Rough figures, taken from calculations and perturbed at random.

Density functional theory with approximate r²SCAN+rVV10 puts the work per unit area to rigidly separate the interface for the AuIn2(111)/single-layer SnS2 contact at about 1.0 J m⁻².
Our approximate r²SCAN+rVV10 estimate of the work per unit area to rigidly separate the interface for the PtTe2/single-layer SnSe2 contact is 0.5 J m⁻².
The table lists the approximate DFT-r2SCAN unrelaxed Wad for the crystalline AuRe/amorphous Al2O3 interface, interfacial oxygen 7 nm⁻² (remark: a learned potential made the glass) as 1.82 J m⁻².
For the crystalline RuTa/amorphous ZrO2 interface (remark: a learned potential made the glass), approximate DFT-r2SCAN gives the unrelaxed Wad as about 3.14 J m⁻².
For the crystalline IrW/amorphous HfO2 interface, interfacial oxygen 7 nm⁻² (remark: a learned potential made the glass), the unrelaxed Wad at the approximate DFT-r2SCAN level of theory is about 2.08 J m⁻².
Note on the Ir(100)/single-layer GaTe contact: work per unit area to rigidly separate the interface with approximate r²SCAN+rVV10 is 2.2 J m⁻².
Within the approximate DFT-r2SCAN approximation, the unrelaxed Wad for the largely disordered HfNi/amorphous HfO2 interface, interfacial oxygen 7 nm⁻² (remark: a learned potential made the glass) takes the value about 4.6 J m⁻².
In the approximate r²SCAN+rVV10 description of the Sb(0001)/single-layer MoSi2N4 contact, the work per unit area to rigidly separate the interface is about 0.0 J m⁻².
Turning to monolayer ZrS3 on Re(0001) (remark: the sheet didn't stay whole), the approximate r²SCAN+rVV10 work per unit area to rigidly separate the interface amounts to 3.62 J m⁻².
Approximate r²SCAN+rVV10 predicts the work per unit area to rigidly separate the interface for the Os(0001)/single-layer MoSSe (S side down) contact to be 1.47 J m⁻².
Density functional theory with approximate DFT-r2SCAN puts the unrelaxed Wad for the crystalline IrNi/amorphous ZrO2 interface, interfacial oxygen 7 nm⁻² (remark: a learned potential made the glass) at about 1.4 J m⁻².
Approximate DFT-r2SCAN | the TaV/amorphous HfSiO4 interface (remark: a learned potential made the glass) | unrelaxed Wad | 2.55 J m⁻²
Evaluating the unrelaxed Wad for the crystalline HfTaC2/amorphous Al2O3 interface, interfacial oxygen 4.5 nm⁻² (remark: a learned potential made the glass) with approximate DFT-r2SCAN gives about 1.79 J m⁻².
Applied to monolayer HfSe2 on Ir(100) (remark: the sheet didn't stay whole), approximate r²SCAN+rVV10 gives the work per unit area to rigidly separate the interface as about 2.57 J m⁻².
For reference, the approximate r²SCAN+rVV10 work per unit area to rigidly separate the interface for the VS2/single-layer HfS2 contact is about 0.4 J m⁻².
In approximate r²SCAN+rVV10, the work per unit area to rigidly separate the interface associated with monolayer SnO on Mo(111) is about 1.86 J m⁻².
The approximate r²SCAN+rVV10 prediction for the work per unit area to rigidly separate the interface of the Ru(0001)/single-layer SnS contact (remark: the sheet didn't stay whole) is about 3.2 J m⁻².
